monolayer Bi2Te3 on NiAl(110) by ML-r2SCAN+rVV10 → work of adhesion W_adh for rigid separation 1.00 J/m²
TiPt8 on Si(111) by ML-r2SCAN with HSE06 band edges (remark: this method failed a lab check) → Schottky barrier to the conduction band 0.69 eV
interface of In0.4375Al0.3125Ga0.25P with AlAs0.5P0.5 grown on GaAs(001) by ML-HSE06 + SOC (remark: this method failed a lab check) → ΔEv (In0.4375Al0.3125Ga0.25P relative to AlAs0.5P0.5) 0.07 eV
monoclinic Rb2Sr8GeSe9S2 (space group Cc, no. 9) by ML-r²SCAN → compression modulus 33.3 GPa
(110)-oriented monoclinic Rb2YScTe4 surface (space group P2/m, no. 10) by ML-r²SCAN → γ_surf 0.33 J/m²
tetragonal Ag2CdGeTe4 (space group I-42m, no. 121), Vac(Ag) defect by ML-r2SCAN+rVV10 with HSE06 band edges (remark: further charges may be stable) → (0/1-) defect level above the top of the valence band 0.04 eV
orthorhombic Ca3SnSe4 (space group Pmm2, no. 25) by ML-HSE → optical dielectric constant 8.3
rhombohedral boron (space group R-3m, no. 166), Vac(B)^0 defect, B-rich growth conditions by ML-r²SCAN → ΔEf 3.44 eV
(110)-oriented orthorhombic K2NaCaCl5 surface (space group Cmc2_1, no. 36) by ML-r2SCAN+rVV10 → γ_surf 0.32 J/m²
non-crystalline (SiO2)0.936(Y2O3)0.064 by ML-r²SCAN (remark: a learned potential made the glass) → estimated bandgap with tail states 4.96 eV
a-La2Si2O7 on a Si substrate by ML-r2SCAN with hybrid band edges (remark: a learned potential made the glass; this method failed a lab check) → conduction-band offset ΔEc (La2Si2O7 relative to Si) 2.41 eV
GaTe (space group P63/mmc), F on Te's site, in the growth that favours it most by ML-r2SCAN+rVV10 with HSE06 band edges (remark: further charges may be stable) → defect formation energy at mid-gap 1.60 eV
Mn9Ni9Ge4S4 (space group P21) by ML-r2SCAN+rVV10, quasi-harmonic to first order → r²SCAN orientation-averaged coefficient of linear thermal expansion at 300 K 13.7 ppm/K
(130)-oriented orthorhombic Ti2Cu4Zn surface (space group Immm, no. 71) by ML-r²SCAN → work function Φ 4.21 eV
a-Cu80W11Zn9 by ML-r²SCAN (remark: a learned potential made the glass) → formation energy 0.21 eV per atom
amorphous N oxynitride with 30% N by ML-r2SCAN+rVV10 (remark: a learned potential made the glass) → mass density ρm 3.16 g cm⁻³